Formula; Symmetry; Theory; Estimated band gap [eV]
triclinic C11H15N5O2; P-1; ML-r2SCAN+rVV10; 3.23
tetragonal CaKAs; P4/nmm; ML-r2SCAN; 1.92